Estimated by a model fitted to DFT

{"formula": "TiTc (110) on TcP3 (100)", "xc": "ML-estimated r²SCAN+rVV10", "remark": "this method failed a lab check: work of separation", "work of separation per unit area [J/m^2]": 3.73}
{"formula": "Cmcm VB(111) on P21212 Pd7Se4(010)", "xc": "ML-estimated r²SCAN+rVV10", "work of separation per unit area [J/m^2]": 3.03}
{"formula": "Ga3PO7 (11-20) on BaMg2Bi2 (10-11)", "xc": "ML-estimated r²SCAN+rVV10", "work of separation per unit area [J/m^2]": 2.05}
{"formula": "Ir (111)/TaN-terminated Ta2N (10−11) (ε-Fe2N type) interface", "xc": "ML-estimated r²SCAN+rVV10", "remark": "this method has passed no lab check, and failed one on pairs that react", "interface separation energy [J/m^2]": 3.93}
{"formula": "PdAs2 (111) on ZnTiO3 (0001)", "xc": "ML-estimated r²SCAN+rVV10", "remark": "this method failed a lab check: work of separation", "work of separation per unit area [J/m^2]": 1.04}
{"formula": "TmIn3 (100) on SnF4 (001)", "xc": "ML-estimated r²SCAN+rVV10", "remark": "this method failed a lab check: work of separation", "work of separation per unit area [J/m^2]": 1.86}
{"formula": "Fe (110) on Pd2B (101)", "xc": "ML-estimated r²SCAN+rVV10", "work of separation per unit area [J/m^2]": 4.19}
{"formula": "hexagonal C (0001) on MgAl2Se4 (0001)", "xc": "ML-estimated r²SCAN+rVV10", "remark": "this method failed a lab check: work of separation", "work of separation per unit area [J/m^2]": 0.26}
{"formula": "Ti(0001) on SrO(001) (rock salt structure)", "xc": "ML-estimated r²SCAN+rVV10", "remark": "this method failed a lab check: a work of adhesion's change between two substrates", "interface separation energy [J/m^2]": 1.54}
{"formula": "HfRu (100) on RbBr (110)", "xc": "ML-estimated r²SCAN+rVV10", "remark": "this method failed a lab check: work of separation", "work of separation per unit area [J/m^2]": 0.71}
{"formula": "P42/mnm MgH2(110) on Fm-3m SnF3(110)", "xc": "ML-estimated r²SCAN+rVV10", "work of separation per unit area [J/m^2]": 0.74}
{"formula": "SrTl (100) on AlInP2 (001) [zincblende (100)]", "xc": "ML-estimated r²SCAN+rVV10", "remark": "this method failed a lab check: work of separation", "work of separation per unit area [J/m^2]": 1.69}
{"formula": "Nb3B4 (101) on Sr2SnS4 (010)", "xc": "ML-estimated r²SCAN+rVV10", "remark": "this method failed a lab check: work of separation", "work of separation per unit area [J/m^2]": 2.15}
{"formula": "NiAl (110)/Ti-terminated Ti2AlN (0001) (211 MAX type) interface", "xc": "ML-estimated r²SCAN+rVV10", "remark": "this method has passed no lab check, and failed one on pairs that react", "interface separation energy [J/m^2]": 4.55}
{"formula": "TaSb2 (20-1) on Cu (111)", "xc": "ML-estimated r²SCAN+rVV10", "work of separation per unit area [J/m^2]": 2.09}
{"formula": "Y (0001)/MgWO4 (−111) (wolframite type) interface", "xc": "ML-estimated r²SCAN+rVV10", "remark": "this method failed a lab check: a work of adhesion's change between two substrates", "interface separation energy [J/m^2]": 2.66}
{"formula": "Li3TaO4 (001) on InP (110)", "xc": "ML-estimated r²SCAN+rVV10", "work of separation per unit area [J/m^2]": 0.61}
{"formula": "F-43m VFeSb(100) on Fm-3m LiF(100)", "xc": "ML-estimated r²SCAN+rVV10", "work of separation per unit area [J/m^2]": 0.51}
{"formula": "I41/amd Mo2N(101) on P42/mnm RuO2(101)", "xc": "ML-estimated r²SCAN+rVV10", "work of separation per unit area [J/m^2]": 4.45}
{"formula": "ErSb (100) on In (001)", "xc": "ML-estimated r²SCAN+rVV10", "work of separation per unit area [J/m^2]": 0.9}
{"formula": "monoclinic MoO2 (10-1) on rhombohedral LaAlO3 (0001)", "xc": "ML-estimated r²SCAN+rVV10", "remark": "this method failed a lab check: work of separation", "work of separation per unit area [J/m^2]": 1.18}
{"formula": "Cu3Sn (100) on NdCd (100)", "xc": "ML-estimated r²SCAN+rVV10", "work of separation per unit area [J/m^2]": 2.32}
{"formula": "PdGa (100) on ZrN (100)", "xc": "ML-estimated r²SCAN+rVV10", "work of separation per unit area [J/m^2]": 1.97}
{"formula": "Sc (0001)/Ta-terminated TaN (10−11) (tungsten carbide structure) interface", "xc": "ML-estimated r²SCAN+rVV10", "remark": "this method has passed no lab check, and failed one on pairs that react", "interface separation energy [J/m^2]": 3.71}